None of the values below was calculated or measured; each is a machine-learned estimate of what the named method would yield. Some random noise has been added.

In the ML-r2SCAN description of the Cu(111)/baddeleyite-type HfO2(111) junction incorporating S at 0.44 monolayer coverage (remark: not checked against measurements), the relaxed separation work (lower of the values for leaving the impurity on the film or on the substrate) is 0.3 J/m2.
Density functional theory with ML-HSE06 puts the binding energy (separated minus paired, all defects neutral) for the Na_Si substitutional defect and Ag substituting for Ge in adjacent positions in the SiGe lattice at about 1.7 eV.
Based on ML-r2SCAN, the work of separation (relaxed, with the impurity staying on whichever surface gives the lower energy) for rock salt-type TaN(001) covered first with N at 0.38 monolayer coverage and then with Ag(111) (remark: not checked against measurements) is estimated at about 0.6 J/m².
We consider a substitutional In atom at the buried interface of amorphous SiO2-covered SiGe3(001) (remark: an idealized interface; a learned potential made the glass), for which the ML-r2SCAN energy of segregation (dopant at the optimal interface site minus dopant in the semiconductor) is -0.9 eV.
In the ML-r2SCAN description of the interface between Ru(0001) and baryte-type BaSO4(100) containing Cl at a coverage of 0.21 ML (remark: not checked against measurements), the relaxed interfacial work of separation is about 0.31 J/m².
Note on Pt3Sn(111) deposited over an amount of Mn equivalent to 1.00 ML on S-ended Ti2SC(0001) (211 MAX structure) (remark: not checked against measurements): relaxed adhesion energy (work per area to split the interface, minimized over which surface keeps the impurity) with ML-r2SCAN is about 2.8 J/m2.
The defect-pair binding energy (all species neutral, positive for attraction) that ML-HSE06 assigns to H on the O sublattice and an extra Hf atom between lattice sites on neighbouring sites in hexagonal La2O3 is 1.5 eV.
With the ML-HSE06 functional, the pairwise binding energy for an extra Ni atom between lattice sites in the first coordination shell of a single vanadium interstitial in C (remark: all defects neutral) works out to about 4.1 eV.
For a system consisting of substitutional La on the Mo site adjacent to the Br-on-Se substitution in monolayer MoSe2, the ML-HSE06 binding energy (energy released when two neutral defects form a neutral pair) is 2.0 eV.
Entry for the Au interstitial at the interface of Sn on Si(001) (remark: an idealized interface): ML-r2SCAN segregation energy (final minus initial energy as the dopant leaves the semiconductor interior for the best interface site) = -2.86 eV.
As for the interface between Ga(010) and FeSi-type CoSi(001) containing 6.3e14 atoms/cm² of Zr (remark: not checked against measurements), the relaxed film-substrate work of separation with ML-r2SCAN comes out at 2.62 J/m2.
